Surrogate-model predictions

Pm-3m RuAl(110) on Fm-3m PbS(100) was studied in ML-estimated r2SCAN+rVV10 (remark: this method failed a lab check: work of separation), where its work of separation equals 1.8 J/m². Mg(10-11) (P63/mmc) covered by Ti6O(0001) (P-31c) was studied in ML-estimated r2SCAN+rVV10, where its work of separation equals 2.54 J/m². Co(100) (Fm-3m) covered by PtSb(10-10) (P63/mmc) was studied in ML-estimated r2SCAN+rVV10, where its work of separation equals 2.4 J/m². RuS2(100) (Pa-3) covered by SrPd2(100) (Fd-3m) was studied in ML-estimated r2SCAN+rVV10 (remark: this method failed a lab check: work of separation), where its work of separation equals 1.89 J/m². Within ML-estimated r2SCAN+rVV10, Zr3O(0001) (R-3c) covered by BaAg2(011) (Imma) is found to have a work of separation of 1.87 J/m². Ti2C(100) (Fd-3m) covered by TiN(100) (Fm-3m) was studied in ML-estimated r2SCAN+rVV10, where its work of separation equals 4.5 J/m². Within ML-estimated r2SCAN+rVV10, Pmmn Cu3Al(100) on R-3m PtCoO2(01-12) is found to have a work of separation of 2.44 J/m². GeTe(100) (Fm-3m) covered by YPt3(110) (Pm-3m) was studied in ML-estimated r2SCAN+rVV10 (remark: this method failed a lab check: work of separation), where its work of separation equals 2.64 J/m². I-42d MgGeP2(110) on Pnma BaCu2S2(100) was studied in ML-estimated r2SCAN+rVV10, where its work of separation equals 1.36 J/m². CaSnF6(01-12) (R-3) covered by SrSn(001) (Cmcm) was studied in ML-estimated r2SCAN+rVV10 (remark: this method failed a lab check: work of separation), where its work of separation equals 0.78 J/m². Within ML-estimated r2SCAN+rVV10, YOF(0001) (R-3m) covered by Ge2Sb2Te5(0001) (P-3m1) is found to have a work of separation of 0.25 J/m². Within ML-estimated r2SCAN+rVV10, Fm-3m Rh(111) on Ccce AuSn4(010) is found to have a work of separation of 2.94 J/m². Au(001)/Y-terminated YB2(11−21) (aluminium diboride type) was studied in ML-estimated r2SCAN+rVV10 (remark: this method has passed no lab check, and failed one on pairs that react), where its work of separation equals 2.97 J/m². ScSb(100) (Fm-3m) covered by Ni3Si(111) (Pm-3m) was studied in ML-estimated r2SCAN+rVV10, where its work of separation equals 2.23 J/m². ScTe(10-10) (P63/mmc) covered by CoAl(110) (Pm-3m) was studied in ML-estimated r2SCAN+rVV10, where its work of separation equals 1.32 J/m². Within ML-estimated r2SCAN+rVV10, BaHCl(001) (P4/nmm) covered by LaMg(110) (Pm-3m) (remark: this method failed a lab check: work of separation) is found to have a work of separation of 0.37 J/m². Within ML-estimated r2SCAN+rVV10, P6/mmm AlB2(0001) on P63/mmc ZrNi3(10-11) is found to have a work of separation of 5.1 J/m². Co2Al9(001) (P21/c) covered by Ni3Se2(10-11) (R32) was studied in ML-estimated r2SCAN+rVV10, where its work of separation equals 1.99 J/m². Within ML-estimated r2SCAN+rVV10, Fm-3m Al(111) on R-3m Sb2Te2Se(0001) (remark: this method failed a lab check: work of separation) is found to have a work of separation of 0.44 J/m². FePt(001) (P4/mmm) covered by RhTe(10-10) (P63/mmc) was studied in ML-estimated r2SCAN+rVV10, where its work of separation equals 3.06 J/m². Li3Sb(100) (Fm-3m) covered by W(110) (Im-3m) was studied in ML-estimated r2SCAN+rVV10 (remark: this method failed a lab check: work of separation), where its work of separation equals 1.93 J/m². Within ML-estimated r2SCAN+rVV10, R-3m RbDyO2(0001) on Pn-3m Cu2O(111) is found to have a work of separation of 0.6 J/m². Within ML-estimated r2SCAN+rVV10, P63/mmc ZrNi3(10-10) on P63/mmc V2AlC(0001) is found to have a work of separation of 5.35 J/m². Within ML-estimated r2SCAN+rVV10, Ge2ON2(110) (Cmc21) covered by HfRu(110) (Pm-3m) (remark: this method failed a lab check: work of separation) is found to have a work of separation of 2.9 J/m². Within ML-estimated r2SCAN+rVV10, Au(001)/Ti5Si3(10−10) (Mn5Si3 type) (remark: this method has passed no lab check, and failed one on pairs that react) is found to have a work of separation of 3.24 J/m². B6As(0001) (R-3m) covered by Li2S(111) (Fm-3m) was studied in ML-estimated r2SCAN+rVV10, where its work of separation equals 0.73 J/m². Cu(111) (Fm-3m) covered by NbIr(101) (P4/mmm) was studied in ML-estimated r2SCAN+rVV10, where its work of separation equals 3.61 J/m². Pt(111)/Si2N2O(010) (sinoite type) was studied in ML-estimated r2SCAN+rVV10 (remark: this method failed its lab check), where its work of separation equals 2.22 J/m². Within ML-estimated r2SCAN+rVV10, Pm-3m MgAu(110) on I-42d ZnGeAs2(110) (remark: this method failed a lab check: work of separation) is found to have a work of separation of 1.32 J/m². Within ML-estimated r2SCAN+rVV10, KNO3(11-20) (R3m) covered by YbPd(111) (Pm-3m) (remark: this method failed a lab check: work of separation) is found to have a work of separation of 1.16 J/m². Within ML-estimated r2SCAN+rVV10, Fe(110) (Im-3m) covered by Bi2Ir2O7(111) (Fd-3m) is found to have a work of separation of 3.08 J/m². Within ML-estimated r2SCAN+rVV10, Na(110)/LaInO3(010) (orthorhombic perovskite type) (remark: this method failed a lab check: a work of adhesion's change between two substrates) is found to have a work of separation of 2.48 J/m².